## largely disordered Re on amorphous HfSiO4
ML-r2SCAN results
remark: a learned potential made the glass
rigid work of separation: 1.44 J m⁻²

## crystalline OsW/amorphous ZrO2 interface, with 2 interfacial O atoms per nm²
ML-r2SCAN results
remark: a learned potential made the glass
rigid work of separation: 3.03 J m⁻²